A fitted model's guesses for materials that may not exist

Compound & Theory & Remark & Schottky barrier Φ$_n$ [eV] \\
\hline
ZrSiTe/1L-ZrNCl contact & ML-r²SCAN+rVV10 with HSE06 band edges & this method failed a lab check & 0.34 \\